Machine-learning estimates, not calculations

Within ML-estimated HSE06, a defect pair of As at the C position and Mg at the Si position in 4H-silicon carbide (remark: shallow levels aren't counted) is found to have a (2+/1+) level relative to the valence band maximum of 0.02 eV.